Estimated by a model fitted to DFT

estimated r2SCAN+rVV10 predicts that Mo3B2(100) [P4/mbm] grown on PrScO3(001) [Pnma] (remark: this method failed a lab check: work of separation) has a work of separation per unit area of 2.39 J/m2.
estimated r2SCAN+rVV10 predicts that AuZn(111) [Pm-3m] grown on Li2Te(111) [Fm-3m] (remark: this method failed a lab check: work of separation) has a work of separation per unit area of 1.01 J/m2.
estimated r2SCAN+rVV10 gives Pnma NiGe(101) on R-3m RbPrSe2(0001) (remark: this method failed a lab check: work of separation) a work of separation per unit area of 0.48 J/m2.
estimated r2SCAN+rVV10 gives ZrSi2(010) [Cmcm] grown on CaSe(100) [Fm-3m] (remark: this method failed a lab check: work of separation) a work of separation per unit area of 0.94 J/m2.